Within ML-DFT (r2SCAN), a Zr2Ni/AlGaAs2 (001) Schottky junction is found to have an interface energy per unit area of -0.33 J m⁻². an YRh2/Si (111) Schottky junction, with Al segregation was studied in ML-DFT (r2SCAN), where its interface energy per unit area equals -0.75 J m⁻².